These calculated values have been blurred a little, so none is exact

| crystal | system | theory | result |
|---|---|---|---|
| LaAlO3 | interstitially diffusing Ar, q = 0, rhombohedral | approximate HSE06 | migration enthalpy (in all three dimensions) 0.65 eV |
| wurtzite GaN | single H interstitial directly beside Al occupying one Ga site | approximate HSE06 | binding energy (positive if they attract) (between neutral defects) -0.33 eV |